Machine-learning estimates, not calculations

La at the Hf position neighboring Na at an interstitial site in monoclinic hafnia (space group #14) was studied in ML-predicted HSE06, where its binding energy E_b (La_Hf^+ + Na_i^+ → (La_Hf-Na_i)^2+, isolated defects minus complex) equals 0.07 eV.